ML estimates for possibly hypothetical materials (not simulated directly):

According to ML-r2SCAN meta-GGA, Sc4AlIr2Pt2 (space group R3) has a predicted energy gap of 0.0 eV.
According to ML-r2SCAN+rVV10, amorphous Ta59Bi36La5 oxide (remark: a learned potential made the glass) has a mass density of 8.1 g cm⁻³.
At the ML-r2SCAN+D3 level, amorphous S-Ge-As (30 at.% Ge and 17 at.% As, balance S) (remark: a learned potential made the glass) shows an energy of formation of -0.2 eV per atom.
According to ML-r2SCAN+rVV10, a neutral Ag vacancy in K2AgN (space group Cmcm) (Ag-rich) has a formation enthalpy of 1.1 eV.
According to ML-r2SCAN+U, CoO4PZn (space group #9) (remark: without LO-TO splitting) has a top zone-centre optical mode of 1090 cm⁻¹.
According to ML-r2SCAN meta-GGA, NbTa on amorphous HfO2 (remark: a learned potential made the glass) has a work of adhesion W_ad for rigid separation of 3.2 J m⁻².
At the ML-r2SCAN+U level, O4TcV (space group #8) shows a CBM effective mass of 2.6 m_0.
At the ML-r2SCAN meta-GGA level, BeSe2Zn (space group #31) (at 300 K) shows an isotopically pure κ_ph of 20 W m⁻¹ K⁻¹.
At the ML-HSE06 + SOC level, the CdS/AlPSb (Sb content 75%) heterojunction, coherently strained to (110)-oriented InP (remark: this method failed a lab check) shows a conduction band lineup (AlP0.25Sb0.75 measured from CdS) of 0.8 eV.
At the ML-r2SCAN meta-GGA level, a (101)-oriented surface of Si3Zr5 (space group #140) shows a F adsorption energy (r2SCAN) of -3.1 eV.
According to ML-r2SCAN with HSE06's shift, amorphous titanium lead niobium oxide (Pb/(Ti+Pb+Nb) = 0.46, Nb/(Ti+Pb+Nb) = 0.07) (remark: a learned potential made the glass; this method failed a lab check) has a predicted Tauc gap energy E_T of 3.6 eV.
At the ML-r2SCAN+rVV10 level, a (010)-oriented surface of B2BaS6 (space group #64) shows a surface energy of 0.3 J m⁻².
At the ML-r2SCAN meta-GGA level, BeN2Ti (space group #33) shows a modulus of elasticity in shear of 84 GPa.
According to ML-r2SCAN meta-GGA, N3ScZr2 (space group #157) has an enthalpy of formation of -2.0 eV per atom.
At the ML-r2SCAN meta-GGA level, Li2SrO2 (space group I4/mmm) shows an enthalpy of formation of -2.3 eV per atom.
According to ML-r2SCAN+rVV10, RuAl(110) on Ta2Si(112) (CuAl2 structure) (remark: this method failed a lab check) has a work of separation W_sep of 4.3 J m⁻².